Rough figures, taken from calculations and perturbed at random.

Within the approximate r2SCAN+rVV10 with HSE06 band edges approximation, the electron barrier from the lower sheet into the upper for a vertical MgAl2S4/ZrSe3 heterostructure of monolayers takes the value 1.32 eV.
For a system consisting of MoSi2N4 on BiClTe, the approximate r2SCAN+rVV10 with HSE06 band edges electron barrier from the lower sheet into the upper is 1.1 eV.
The approximate r2SCAN+rVV10 with HSE06 band edges data give the electron barrier from the lower sheet into the upper for a vertical In2Se3-tet/In2Se3-oct heterostructure of monolayers (remark: unreliable, as it has next to no gap) as about 1.12 eV.
The approximate r2SCAN+rVV10 with HSE06 band edges functional places the electron barrier from the lower sheet into the upper for a vertical TiNBr/GaTe heterostructure of monolayers (remark: unreliable, as it has next to no gap) at -1.2 eV.
